Surrogate-model predictions

orthorhombic LaLuO3(100) on a cubic BaZrO3(110) substrate
functional: ML-estimated r²SCAN+rVV10
W_sep: 2.81 J/m^2

hexagonal Tc(0001) on a tetragonal SnF4(001) substrate
functional: ML-estimated r²SCAN+rVV10
remark: this method failed a lab check: work of separation
W_sep: 0.7 J/m^2

orthorhombic CrB4(001) on a cubic Ta(111) substrate
functional: ML-estimated r²SCAN+rVV10
W_sep: 5.01 J/m^2

orthorhombic PtGe(001) on an orthorhombic Pt2Ge3(100) substrate
functional: ML-estimated r²SCAN+rVV10
W_sep: 2.63 J/m^2

Fm-3m Ac(111) on Fm-3m TiN(100)
functional: ML-estimated r²SCAN+rVV10
W_sep: 1.56 J/m^2

Pm-3m HfIr3(111) on Fm-3m HgF2(110)
functional: ML-estimated r²SCAN+rVV10
remark: this method failed a lab check: work of separation
W_sep: 2.85 J/m^2

cubic Ta(110) on a tetragonal Mo5Ge3(110) substrate
functional: ML-estimated r²SCAN+rVV10
W_sep: 4.45 J/m^2

hexagonal MoP(10-11) on a cubic VN(100) substrate
functional: ML-estimated r²SCAN+rVV10
W_sep: 2.32 J/m^2

trigonal Ti6O(10-10) on an orthorhombic YAlO3(110) substrate
functional: ML-estimated r²SCAN+rVV10
remark: this method failed a lab check: work of separation
W_sep: 2.61 J/m^2

hexagonal Ru(10-11) on a trigonal AgScSe2(10-12) substrate
functional: ML-estimated r²SCAN+rVV10
remark: this method failed a lab check: work of separation
W_sep: 2.14 J/m^2

orthorhombic Hf3AlN(001) on a monoclinic Ga4GeO8(001) substrate
functional: ML-estimated r²SCAN+rVV10
remark: this method failed a lab check: work of separation
W_sep: 3.33 J/m^2

monoclinic NbAs2(001) on a trigonal Ti2O(0001) substrate
functional: ML-estimated r²SCAN+rVV10
W_sep: 4.02 J/m^2

cubic ZnSe(110) on a cubic CsCl(100) substrate
functional: ML-estimated r²SCAN+rVV10
W_sep: 0.51 J/m^2

cubic Ir(111) on a hexagonal Mg(10-10) substrate
functional: ML-estimated r²SCAN+rVV10
W_sep: 3.45 J/m^2

orthorhombic RuB2(110) on an orthorhombic Bi2SiO5(110) substrate
functional: ML-estimated r²SCAN+rVV10
remark: this method failed a lab check: work of separation
W_sep: 1.81 J/m^2

cubic NbN(100) on a hexagonal Ti2GaN(10-10) substrate
functional: ML-estimated r²SCAN+rVV10
W_sep: 1.37 J/m^2

I4/mcm Ta2Ni(110) on F-43m GaSb(111)A
functional: ML-estimated r²SCAN+rVV10
remark: this method failed a lab check: work of separation
W_sep: 3.18 J/m^2

Cmcm HfGe2(001) on P-62m Pd2Si(10-10)
functional: ML-estimated r²SCAN+rVV10
W_sep: 2.73 J/m^2

orthorhombic MoO3(100) on a cubic BN(110) substrate
functional: ML-estimated r²SCAN+rVV10
W_sep: 0.91 J/m^2

tetragonal SrAu2O4(112) on a tetragonal Ba2ZrO4(110) substrate
functional: ML-estimated r²SCAN+rVV10
W_sep: 1.32 J/m^2

Na(110) in contact with ScN(001)
functional: ML-estimated r²SCAN+rVV10
remark: this method failed its lab check
W_sep: 0.53 J/m^2

Im-3m Fe(110) on P2/c YTaO4(11-1)
functional: ML-estimated r²SCAN+rVV10
remark: this method failed a lab check: work of separation
W_sep: 1.38 J/m^2

Fm-3m ZrO2(110) on Fm-3m RbF(100)
functional: ML-estimated r²SCAN+rVV10
W_sep: 0.67 J/m^2

orthorhombic CoB(210) on a tetragonal SrZnF4(001) substrate
functional: ML-estimated r²SCAN+rVV10
remark: this method failed a lab check: work of separation
W_sep: 0.73 J/m^2